Estimated by a model fitted to DFT

formula; space group; case; functional; remark; result
zinc-blende SiGe; F-43m; nearest-neighbour pair of the B-on-Si substitution and the Fe_i defect, an ordered alloy; ML-predicted HSE06; -; binding energy at E_F = mid-gap 0.49 eV
BeO; P63mc; S_O-V_O pair with charge +2, wurtzite; estimated r2SCAN; -; hopping barrier for long-range diffusion 2.57 eV
anatase TiO₂; -; fluorine-for-oxygen substitution paired with interstitial vanadium; surrogate HSE06; -; binding energy (positive if they attract) (F_O(+1) + vanadium_i(+2) → F_O–vanadium_i(+3)) -0.24 eV
baddeleyite-type HfO2; -; nearest-neighbor pair of substitutional W on the Hf sublattice and Ti replacing a Hf atom; ML-predicted HSE06; -; binding energy (attraction positive) for Ti_Hf(-1) + W_Hf(-1) → Ti_Hf–W_Hf(-2) -0.13 eV
SiC; -; Zr interstitial, q = 0, 3C; ML-predicted r2SCAN; -; diffusion barrier 1.68 eV
CdTe; -; interstitially diffusing Se [+1], zinc-blende; ML-r2SCAN; -; migration energy 0.59 eV
α-Al2O3; -; S on the O sublattice immediately neighbouring Mo at a site normally held by Al; ML-predicted HSE06; -; association energy for Mo_Al(-2) + S_O(0) → Mo_Al–S_O(-2) 0.91 eV
bulk 2H-WS2; -; aluminum at a tungsten site paired with a Se_S substitution; ML-HSE06; -; neutral complex dissociation energy 0.02 eV
Si-I; -; extra, interstitial cobalt atom next to interstitial hydrogen; ML-predicted HSE06; -; complex binding energy, Co_i(+1) + H_i(+1) → Co_i–H_i(+2) -0.2 eV
wurtzite AlN; P63mc; P_Al substitutional defect immediately neighbouring Ca on the Al sublattice; ML-estimated HSE06; -; binding energy of the pair in charge state -3 -0.36 eV
cubic diamond (C); -; F_C-Si_C complex; ML-predicted HSE06; -; binding energy at E_F = the conduction band's bottom 3.18 eV
wurtzite GaN; -; Mn at an interstitial site paired with Hf substituting for Ga at nearest-neighbour distance; ML-predicted HSE06; -; reaction energy gain for Hf_Ga(+1) + Mn_i(+2) → Hf_Ga–Mn_i(+3) -0.88 eV
2H-MoS2; P63/mmc; Si_Mo substitutional defect in the first coordination shell of Fe at an interstitial site; estimated HSE06; -; complex binding energy, Si_Mo(-2) + Fe_i(+1) → Si_Mo–Fe_i(-1) 1.44 eV
In2O3; Ia-3; migration of interstitial carbon, bixbyite, charge +2; surrogate HSE06; -; migration barrier 1.65 eV
monoclinic ZrO2; P21/c; 1NN complex of Sr occupying one Zr site with Be on the Zr sublattice; ML-estimated HSE06; shallow levels aren't counted; 0/-2 thermodynamic level (from VBM) 1.36 eV
ZnS; F-43m; Co on interstitial sites in charge state +1, zinc-blende; ML-r2SCAN; -; migration barrier 0.62 eV
ZnTe; F-43m; substitutional W on the Zn sublattice diffusing with a Zn vacancy in charge state -2, zinc-blende; ML-predicted r2SCAN; -; rate-limiting migration barrier 1.72 eV
rock-salt MgO; -; Cl substituting O and migrating via a O vacancy, q = +3; ML-predicted r2SCAN; -; migration energy 2.19 eV
Y2O3; Ia-3; Te migration by the vacancy mechanism, bixbyite, on O's site, paired with a vacancy of O, charge +2; ML-predicted HSE06; -; migration barrier 2.39 eV
HfZrO4; Pc; nearest-neighbor pair of P substituting for Hf and B in place of one Zr atom, an ordered alloy; ML-predicted HSE06; -; association energy for B_Zr(-1) + P_Hf(-1) → B_Zr–P_Hf(-2) 0.68 eV
zinc-blende GaAs; -; first-neighbour pair formed by one Lu atom in place of a host Ga atom and C at an interstitial site; ML-HSE06; -; binding energy (positive if they attract) (Lu_Ga(0) + C_i(+1) → Lu_Ga–C_i(+1)) 0.38 eV
bulk hexagonal BN; -; interstitial O paired with Cr at an interstitial site at nearest-neighbour distance; estimated HSE06; -; defect-pair binding energy for Cr_i(+1) + O_i(0) → Cr_i–O_i(+1) 2.28 eV
β-Ga2O3; -; Hf on Ga's site next to interstitial Cr; estimated HSE06; shallow levels aren't counted; (+4/+3) level measured from the valence band maximum 1 eV
zinc-blende GaSb; -; substitutional molybdenum on the gallium sublattice paired with substitutional zinc on the gallium sublattice; surrogate HSE06; -; binding energy of the 0 complex 0.21 eV
hexagonal La2O3; -; first-neighbour pair formed by Hf substituting for La and one C atom in place of a host La atom; ML-predicted HSE06; -; fixed-charge binding energy (q = -3) 1.04 eV
cubic Sc2O3; Ia-3; first-neighbour pair formed by an empty O lattice site and the Al-on-Sc substitution; ML-estimated HSE06; shallow levels aren't counted; -1/-2 level, VBM-referenced 5.53 eV
zinc-blende ZnSe; -; Hf_Zn-I_Se pair; ML-HSE06; shallow levels aren't counted; thermodynamic charge transition level (+3/+2) from the valence band 1.42 eV
ZrSiO4; I41/amd; N interstitial beside W in place of one Si atom; ML-HSE06; -; binding energy (positive if they attract) (W_Si(+2) + N_i(+2) → W_Si–N_i(+4)) -1.43 eV
rutile SnO2; P42/mnm; C on the Sn sublattice with substitutional As on the O site as its nearest neighbour; ML-predicted HSE06; shallow levels aren't counted; ε(+1/0) referenced to the valence band edge 2.13 eV
ZnO; -; N_i^-3, wurtzite; ML-r2SCAN; -; migration barrier 1.78 eV
beta-Si3N4; P63/m; P on the Si sublattice directly beside the In_Si substitutional defect; ML-predicted HSE06; -; binding energy (positive if they attract) (In_Si(0) + P_Si(+1) → In_Si–P_Si(+1)) 0.38 eV
GeO2; P42/mnm; Fe_i in charge state +3, rutile; estimated HSE06; -; migration barrier 0.73 eV